Estimates, from a fitted model

compound | ML-estimated thermal conductivity k [W m⁻¹ K⁻¹]
Pb<sub>0.89</sub>Sn<sub>0.11</sub>S is 1.02
Cu<sub>3</sub>NbS<sub>3.42</sub>Se<sub>0.58</sub> is 2.82
TlZrK<sub>2</sub>S<sub>4</sub> is 0.85
Mn3Si2S6 is 2.93
SrBaSi<sub>2</sub>O<sub>6</sub> is 1.63
MnSbS is 2.73
Pt<sub>0.99</sub>Pd<sub>0.08</sub>Te<sub>1.6</sub>Se<sub>0.4</sub> is 12.1
Ge<sub>2</sub>Sb<sub>2</sub>Se<sub>5</sub> is 0.64
AgBiGeO is 7.3
NdEu<sub>2</sub>Te<sub>4</sub> is 0.91
Zn<sub>0.95</sub>Be<sub>0.05</sub>Se is 7.4
Sc<sub>2.9</sub>Sr<sub>0.1</sub>Fe<sub>5</sub>O<sub>12</sub> is 6.7
Pt<sub>2</sub>GaTi is 7.7
EuHf3Mn2As6 is 3.14
Hg<sub>3</sub>N<sub>2</sub> is 3.06
Ru<sub>2</sub>In<sub>3</sub>K<sub>3</sub>S<sub>6</sub>O<sub>28</sub> is 2.66
KMn2Nb2HO9 is 1.94
AuBiMg is 12.3
cubic Zr<sub>0.46</sub>Y<sub>0.54</sub>O<sub>1.926</sub> [Fm-3m, #225] is 2.41
Sr<sub>9</sub>Na<sub>2</sub>CsB<sub>3</sub>Sb<sub>10</sub> is 1.11
FeYbSb is 3.10
O0.87N0.13 is 2.16
CuV<sub>1.59</sub>Sn<sub>0.41</sub>S<sub>4</sub> is 1.49
monoclinic Lu<sub>2</sub>Yb<sub>2</sub>La<sub>2</sub>C<sub>6</sub>O<sub>21</sub> [C2/m, #12] is 2.96